About these data: all values are estimated by a machine-learned model of the named method and are neither calculated nor measured. Some random noise has been added.

Checked the ML-predicted DFT-HSE06 E_b (neutral defects, energy released on pairing) for the Sr–Na complex (Sr_Ti–Na_i) in rutile (TiO2) and got 3.35 eV.
System: a Nb interstitial adjacent to a Cl interstitial in cubic cuprous oxide (Cu$_{2}$O) (Pn$\bar{3}$m); functional: ML-predicted DFT-HSE06; complex binding energy (neutral defects, positive = bound): 1.6 eV.
If you need the segregation energy (best interface site versus semiconductor bulk, negative values favour pile-up) for the Yb/Si(110) heterointerface hosting an extra Mn atom between lattice sites (remark: an idealized interface), ML-predicted DFT-r2SCAN gives -1.6 eV.
With the ML-predicted r²SCAN+rVV10 functional, the relaxed work of separation (cost per unit area of detaching the film, with the impurity on the more favourable face) for CuAu(101) bonded to Li3PO4(110) with 6.5e14 Cl atoms per square centimetre in between (remark: this method failed a lab check: a work of adhesion's change between two substrates) works out to 0.4 J/m2.
Note on a pair made of Pt in an interstitial position and Hf in an interstitial position in α-Ge: binding energy (positive if they attract) (between neutral defects) with ML-predicted DFT-HSE06 is 1.3 eV.
Here the relaxed work of adhesion for baddeleyite-structured HfO2(-111) coated with Cu(111), with 6.9 atoms/nm² of Cr at the boundary (remark: not checked against measurements) is given by ML-predicted DFT-r2SCAN as 1.2 J/m2.
The ML-predicted DFT-HSE06 functional places the capture energy (drop in energy on adding one neutral interstitial to the neutral cluster) for an extra Na atom between lattice sites attached to the dopant-decorated vacancy B4V in silicon-I at about 3.6 eV.
Using ML-predicted DFT-r2SCAN, we find that the best-site segregation energy (interface minus semiconductor interior) for an interface between Li and Si(001) containing substitutional S (remark: an idealized interface) is -4.71 eV.
Here the work of adhesion (energy per area to part the interface into relaxed surfaces, leaving the impurity where the energy is lower) for Cu(001) on B-terminated TaB2(0001) with 0.65 ML of Cl where the two meet (remark: not checked against measurements) is given by ML-predicted DFT-r2SCAN as 0.12 J/m2.
Within the ML-predicted DFT-r2SCAN approximation, the interface segregation energy (referenced to the dopant inside the semiconductor, negative if the best interface site attracts it) for a single Ru interstitial at the interface of Na on Ge(111) (remark: an idealized interface) takes the value -1.2 eV.
In ML-predicted DFT-r2SCAN, the relaxed work of separation (impurity left on the energetically preferred surface) associated with TiN(001) on Mo2C(111) with 1.2e15 B atoms per square centimetre where the two meet (remark: not checked against measurements) is about 1.2 J/m2.
For the best-site segregation energy (interface minus semiconductor interior) of C at a site normally held by Si at the interface between Y and SiGe(001) (remark: an idealized interface), ML-predicted DFT-r2SCAN yields -0.60 eV.
Property: interfacial work of separation (both surfaces relaxed, impurity retained by the one that binds it more strongly); system: an interface holding 2.0 atoms/nm² of F between Cu(001) and Mo2C(111) (remark: not checked against measurements); ML-predicted DFT-r2SCAN value: 1.9 J/m2.
We report the ML-predicted DFT-HSE06 complex binding energy (neutral defects, positive if bound) for a pair made of a Mo interstitial and Ge substituting for Sr (Mo_i–Ge_Sr) in tetragonal TiSrO3 as 3.48 eV.
What does ML-predicted DFT-HSE06 give for the binding energy (positive if they attract) (between neutral defects) of an interstitial F atom neighboring Re replacing Si (F_i–Re_Si) in zinc blende SiGe (ordered mixed crystal)? 1.11 eV.
Checked the ML-predicted DFT-r2SCAN relaxed adhesion energy (work per area to split the interface, minimized over which surface keeps the impurity) for the Ca(001)/Hf-terminated HfB2(0001) stack with Cl impurities at 6.4e14 cm⁻² between the layers (remark: not checked against measurements) and got 1.1 J/m2.
With ML-predicted DFT-HSE06, the pair stabilization energy (energy saved by combining two neutral defects into a neutral complex) for one Ag atom in place of a host W atom directly beside C substituting for Se in WSe2 monolayer is about 0.9 eV.
